Estimates, from a fitted model

Columns: ML-estimated band gap [eV]; ML-estimated characteristic Debye temperature [K]
Ca3Sb0.85P0.15N = 1.3 415
GdFeAs2O8 = 2.6 401
KIn0.9Fe0.1O2 (#166) = 2.9 390
Sn0.8Pb0.2I2 = 2.2 113
Sr2Sb1.33P0.67S5 (#4) = 2.3 238
Y2Ta8In3B3O32 = 4.4 425
Cu(YF4)2 (#12) = 4.4 394
ZnP1.94N0.06 = 1.9 413